# Properties predicted by machine learning for real and hypothetical materials (not first-principles results)

[ML-r²SCAN] a-HfSiO4–crystalline NiNbN2 interface (remark: a learned potential made the glass; this method failed a lab check): effective work function = 4.32 eV
[ML-r²SCAN] Ti5Ge4 in Cmce, #64: phonon-limited resistivity at 300 K = 66 μΩ cm
[ML-r²SCAN] AgTc(SO4)2 in C2/m, at 300 K: isotopically pure lattice thermal conductivity = 1.12 W/(m K)
[ML-r²SCAN] Ta3AlGaIrC in Fd-3m: plasma frequency = 2.25 eV
[ML-r²SCAN] Ca2Mg2Zr4AsN2 in P23: bulk modulus = 87 GPa
[ML-r²SCAN] TiMnCuRh3 in Pmmm: estimated band gap = 0.00 eV
[ML-r²SCAN] BaYb5Sn3Pd in P-6m2, #187, Ba/Pd site exchange, charge: 0: energy to exchange two nearby atoms = 3.00 eV
[ML-HSE] Ra3Tc2O7 in I4/mmm, Mo on Tc's site (remark: further charges may be stable): transition level above valence band (+1/0) = 0.94 eV
[ML-r²SCAN] Ru5GaZn2B2 in P4/mbm, #127, Zn/Ga site exchange, charge: 0: energy to exchange two nearby atoms = 0.22 eV
[ML-r²SCAN] ZnGa9Cu9Au2 in R-3m, (20-25) surface: work function = 4.51 eV
[ML-r²SCAN] In2Al3N5 in Pna21 (remark: without LO-TO splitting): top optical phonon = 782 cm-1
[ML-r²SCAN] Y3Zr4ScRu8 in Cmme, #67: bulk modulus = 160 GPa
[ML-r²SCAN] K2RbO2(SO4) in P-4: bulk modulus = 22.2 GPa
[ML-r2SCAN+rVV10] amorphous Sb38Ge17Se23Te22 (remark: a learned potential made the glass): density = 5.54 g/cm³
[ML-r²SCAN] Zr3AsN in Cmcm: plasma frequency = 2.91 eV
[ML-r2SCAN+rVV10] Sb(0001) in contact with anti-rutile-structured Ti2N(111) (remark: this method failed a lab check): work of separation = 1.31 J/m²
[ML-HSE] Ni2W(CN)8 in Cm, #8: estimated band gap = 2.60 eV
[ML-HSEsol] Re2NS2Cl11 in C2/c: energy of formation = -0.61 eV/atom
[ML-r2SCAN+rVV10] Fm-3m CdF2(110) on Fm-3m PbS(100) (remark: this method failed a lab check): work of separation = 0.75 J/m²
[ML-r2SCAN+rVV10] Ti(0001) in contact with ruthenium diboride-structured RuB2(110) (remark: this method failed a lab check): work of separation = 5.48 J/m²
[ML-HSE] HfTa2O7 in Pna21: estimated band gap = 4.63 eV
[ML-r²SCAN] MnNiSn in F-43m, #216: plasma frequency = 6.13 eV
[ML-r2SCAN+rVV10] Ca3MoO6(001) (P21/c)/cubic SrO(100) stack (remark: this method failed a lab check): work of separation = 1.11 J/m²
[ML-r²SCAN] cesium hexafluoroiodate(V) (CsIF6) in R-3, #148, (21-31) facet: surface energy = 0.11 J/m2
[ML-r2SCAN, quasi-harmonic to first order] CaAg2ZrF8 in P1, #1: mean linear thermal expansion at 300 K by r2SCAN = 19.7 10⁻⁶/K
[ML-r2SCAN+rVV10] monolayer Bi2Te3 on Mg(10-10): unrelaxed work of separation = 0.75 J/m²
[ML-r2SCAN+rVV10 with HSE06 band edges] orthorhombic GeS(100)/cubic CeO2(111) heterojunction: valence offset (film less substrate) = 2.30 eV
[ML-r2SCAN+rVV10] CsCSO3F3 in bilayer form (remark: this method failed a lab check): work of separation = 0.141 J/m²
[ML-r2SCAN+rVV10] Pd(001) in contact with CrB-structured NbB(010) (remark: this method failed a lab check): work of separation = 4.94 J/m²
[ML-r2SCAN+rVV10] BaGa in P4/mmm, #123: energy of formation = -0.40 eV/atom
[ML-r2SCAN+rVV10 with HSE06 band edges] Ru(0001) on BP(110) (zinc blende structure): electron barrier = 1.39 eV
[ML-r2SCAN and HSE06] Mg2TaO5 in Pnma, #62: static permittivity = 16.2